{"formula": "Hf5V2In", "sg": "Immm", "xc": "ML-DFT-r2SCAN", "E_coh (SOC) [eV atom⁻¹]": 5.23}
{"formula": "Ti5Rh3", "sg": "P4/mmm, #123", "xc": "ML-DFT-r2SCAN", "E_coh (SOC) [eV atom⁻¹]": 5.57}